Machine-learning estimates for real and hypothetical materials (not calculations).

LaSe on ZnO(000-1) by ML-r2SCAN with HSE06 band edges (remark: this method failed a lab check) => electron barrier 0.32 eV
TaIr/c-BN (001) Schottky junction by ML-r2SCAN with HSE06 band edges (remark: this method failed a lab check) => electron barrier 3.33 eV
Hf₃Si₂/ZnS (110) Schottky junction by ML-r2SCAN with HSE06 band edges (remark: this method failed a lab check) => electron barrier 1.07 eV
VPt on 4H-SiC(0001) by ML-r2SCAN with HSE06 band edges (remark: this method failed a lab check) => electron barrier 1.72 eV
VRh₃/GaP (110) Schottky junction by ML-r2SCAN with HSE06 band edges (remark: this method failed a lab check) => electron barrier 1.24 eV
FePt/GaN (10-10) Schottky junction by ML-r2SCAN with HSE06 band edges (remark: this method failed a lab check) => electron barrier 1.26 eV
CuS₂/AlN (000-1) Schottky junction by ML-r2SCAN with HSE06 band edges (remark: this method failed a lab check) => electron barrier 3.49 eV
Pd2B on BeTe(001) by ML-r2SCAN with HSE06 band edges (remark: this method failed a lab check) => electron barrier 1.79 eV